Rough figures, taken from calculations and perturbed at random

Compound; Space group; Case; Method; Result
baddeleyite (ZrO2); -; Mg-Sc pair (Mg_Zr–Sc_Zr); approximate HSE; (−/3−) charge transition level below the CBM 3.93 eV
B1 MgO; -; N-N pair (N_O–N_O); approximate HSE; (−/2−) charge transition level below the CBM 3.07 eV
alpha-Al2O3; R-3c; Si on Al's site next to interstitial O; approximate HSE; (−/3−) charge transition level below the CBM 0.88 eV
diamond cubic Si; Fd-3m; Ge on Si's site next to interstitial Si; approximate HSE; (2+/0) charge transition level below the CBM -0.02 eV